Estimated by a model fitted to DFT

{"compound": "ZrMo2(110)/NaCl(100) interface", "method": "ML-estimated r2SCAN+rVV10", "remark": "this method failed a lab check: work of separation", "work of separation [J/m²]": 0.8}
{"compound": "CsF(110)/Ba2BiSbO6(11-20) interface", "method": "ML-estimated r2SCAN+rVV10", "work of separation [J/m²]": 0.66}
{"compound": "PtSn2(111)/rhombohedral Al2O3(01-12) interface", "method": "ML-estimated r2SCAN+rVV10", "remark": "this method failed a lab check: work of separation", "work of separation [J/m²]": 0.55}
{"compound": "P4/mmm NbIr(101) on C2/m NbSb2(10-1)", "method": "ML-estimated r2SCAN+rVV10", "work of separation [J/m²]": 2.58}
{"compound": "PtS2(0001)/V2O5(001) interface", "method": "ML-estimated r2SCAN+rVV10", "work of separation [J/m²]": 0.26}
{"compound": "Tc(0001)/ThS2(100) interface", "method": "ML-estimated r2SCAN+rVV10", "remark": "this method failed a lab check: work of separation", "work of separation [J/m²]": 1.99}
{"compound": "RuO2(100)/Ni5Ge3(100) interface", "method": "ML-estimated r2SCAN+rVV10", "work of separation [J/m²]": 2.36}
{"compound": "Zr5Si3(10-10)/TiW(110) [bcc (110)] interface", "method": "ML-estimated r2SCAN+rVV10", "work of separation [J/m²]": 4.66}